Estimated by a model fitted to DFT

compound & functional & work per unit area to separate the interface into two free surfaces [J/m^2] \\
\hline
cubic Ag (110)/W (100) [Im$\bar{3}$m] & ML-r2SCAN+rVV10 & 3.1 \\